Machine-learning estimates, not calculations

{"compound": "2H-WS2", "space_group": "P63/mmc", "system": "C on S's site next to interstitial K", "method": "ML-HSE06", "remark": "shallow levels aren't counted", "charge-state transition level (-1/0) referenced to the VBM [eV]": 0.77}
{"compound": "GaN", "system": "Se–P defect pair (Se_{N}–P_{N})", "method": "ML-HSE06", "complex binding energy (neutral pair from neutral constituents, energy released on pairing) [eV]": -0.02}
{"compound": "Si", "system": "interstitial Al (Alᵢ) diffusion, 3+ charge state", "method": "estimated r²SCAN", "migration barrier [eV]": 0.97}
{"compound": "ordered Hf₀.₅Zr₀.₅O₂", "space_group": "Pc, No. 7", "system": "vacancy–Fe defect pair (V_{Zr}–Fe_{Hf}), alloy in an ordered configuration", "method": "ML-HSE06", "complex binding energy (Fe_{Hf}⁻¹ + V_{Zr}⁻² → (Fe_{Hf}-V_{Zr})⁻³, energy released on pairing) [eV]": 0.11}
{"compound": "GaInO₄Zn", "space_group": "P2/m, No. 10", "system": "Sc–Mg defect pair (Sc_{Zn}–Mg_{Ga}), alloy in an ordered configuration", "method": "estimated HSE06", "remark": "shallow levels aren't counted", "charge-state transition level (0/+1) referenced to the VBM [eV]": 0.07}
{"compound": "zinc-blende CSi", "system": "vanadium at an interstitial site next to substitutional Br on the C site", "method": "surrogate HSE06", "complex binding energy (Br_{C}⁺³ + vanadiumᵢ⁺¹ → (Br_{C}-vanadiumᵢ)⁺⁴, energy released on pairing) [eV]": -1.14}
{"compound": "rutile (O₂Ti)", "system": "W–C defect pair (W_{Ti}–C_{Ti})", "method": "ML-HSE06", "complex binding energy (C_{Ti}⁻² + W_{Ti}⁺¹ → (C_{Ti}-W_{Ti})⁻¹, energy released on pairing) [eV]": 0.5}
{"compound": "monoclinic O₂Zr", "space_group": "P2₁/c, No. 14", "system": "vanadium at an interstitial site next to substitutional Se on the O site", "method": "ML-HSE06", "complex binding energy (Se_{O}⁰ + vanadiumᵢ⁻¹ → (Se_{O}-vanadiumᵢ)⁻¹, energy released on pairing) [eV]": 0.53}
{"compound": "rutile GeO₂", "system": "Si–Be defect pair (Si_{O}–Be_{Ge})", "method": "estimated HSE06", "complex binding energy (neutral pair from neutral constituents, energy released on pairing) [eV]": 4.84}
{"compound": "α-Al₂O₃", "system": "vacancy–B defect pair (V_{O}–B_{Al})", "method": "ML-HSE06", "complex binding energy (neutral pair from neutral constituents, energy released on pairing) [eV]": 0.44}
{"compound": "zinc-blende Si₀.₅Ge₀.₅", "space_group": "F4̄3m, No. 216", "system": "C–B defect pair (Cᵢ–B_{Si}), alloy in an ordered configuration", "method": "surrogate HSE06", "complex binding energy (B_{Si}⁻¹ + Cᵢ⁰ → (B_{Si}-Cᵢ)⁻¹, energy released on pairing) [eV]": 0.77}
{"compound": "OSn", "space_group": "P4/nmm, No. 129", "system": "interstitial N (Nᵢ) diffusion, tetragonal, 3- charge state", "method": "ML-estimated r²SCAN", "migration barrier [eV]": 1.21}
{"compound": "m-HfO₂", "system": "Nb–Cu defect pair (Nb_{Hf}–Cu_{Hf})", "method": "ML-predicted HSE06", "complex binding energy (Cu_{Hf}⁻¹ + Nb_{Hf}⁺¹ → (Cu_{Hf}-Nb_{Hf})⁰, energy released on pairing) [eV]": 0.51}
{"compound": "alpha-quartz SiO2", "space_group": "P3221", "system": "Ca on Si's site next to interstitial K", "method": "ML-predicted HSE06", "complex binding energy (Ca_{Si}⁰ + Kᵢ⁺¹ → (Ca_{Si}-Kᵢ)⁺¹, energy released on pairing) [eV]": 1.56}
{"compound": "BN", "space_group": "F-43m", "system": "F on N's site next to Sr on B's site", "method": "ML-estimated HSE06", "remark": "shallow levels aren't counted", "charge-state transition level (-1/0) referenced to the VBM [eV]": 4.5}
{"compound": "HfSiO4", "space_group": "I41/amd", "system": "As on Si's site next to B on Hf's site", "method": "ML-predicted HSE06", "remark": "shallow levels aren't counted", "charge-state transition level (-2/0) referenced to the VBM [eV]": 4.7}